# Learned estimates of DFT results for known or invented materials (not calculations)

Calculations on CaTlV6Co27Ni3 (space group I4/mmm) with ML-DFT (r2SCAN) yield a shear modulus of 74 GPa.
With ML-DFT (r2SCAN), we obtain for Sr4ZrMn7O18 (space group P3) a shear modulus of 57 GPa.
Calculations on C12H8CoN8 (space group P-1) with ML-r2SCAN+rVV10 yield a shear modulus of 7.3 GPa.
Calculations on Cd2SeS (space group Pna21) with ML-r2SCAN+rVV10 yield a shear modulus of 14.9 GPa.
With ML-r2SCAN+rVV10, we obtain for Ti2ZnNiSi2 (space group P-1) a shear modulus of 92 GPa.
With ML-DFT (r2SCAN), we obtain for K2NaGaO3 (space group Cmme) a shear modulus of 28.5 GPa.
With ML-r2SCAN+rVV10, we obtain for Ba4Sr4Os3Pt3O18 (space group C2) a shear modulus of 48.4 GPa.
With ML-DFT (r2SCAN), we obtain for Mn2Al (space group Fd-3m) a shear modulus of 66 GPa.
Calculations on Sc4PdAg2 (space group I4/mmm) with ML-DFT-PBEsol yield a shear modulus of 31.6 GPa.
With ML-DFT (r2SCAN), we obtain for Dy2Ti4Cr2BiC6 (space group P3m1) a shear modulus of 96 GPa.
With ML-DFT (r2SCAN), we obtain for Y4TiO4Se4 (space group C2/m) a shear modulus of 43.0 GPa.
With ML-DFT (r2SCAN), we obtain for Ba3Y10Be2O5 (space group P21) a shear modulus of 24.4 GPa.
With ML-DFT (LDA), we obtain for Ti3GaB8 (space group P6/mmm) a shear modulus of 184 GPa.
With ML-r2SCAN+rVV10, we obtain for Sr3(BO3)2 (space group R-3c) a shear modulus of 32.4 GPa.
With ML-DFT (r2SCAN), we obtain for Ni3Pd (space group Pm-3m) a shear modulus of 84 GPa.
With ML-r2SCAN+D4, we obtain for Sb2Te (space group Pbcm) a shear modulus of 15.1 GPa.
With ML-r2SCAN+U, we obtain for Co2OF3 (space group Imma) a shear modulus of 43.5 GPa.
Calculations on MnC4N6 (space group Pnnm) with ML-DFT (r2SCAN) yield a shear modulus of 9.1 GPa.
Calculations on KTiSe2 (space group R-3m) with ML-DFT (r2SCAN) yield a shear modulus of 30.2 GPa.
Calculations on Sr2Pt4Sb3 (space group I-4m2) with ML-DFT (r2SCAN) yield a shear modulus of 20.8 GPa.
With ML-DFT (r2SCAN), we obtain for ZnGa2TiO6 (space group I213) a shear modulus of 67 GPa.
With ML-DFT (r2SCAN), we obtain for RbO2 (space group Cmcm) a shear modulus of 10.9 GPa.
Calculations on Li2ZnGe (space group F-43m) with ML-DFT (r2SCAN) yield a shear modulus of 48.4 GPa.
Calculations on NiHf2Se4 (space group Cm) with ML-DFT (r2SCAN) yield a shear modulus of 38.9 GPa.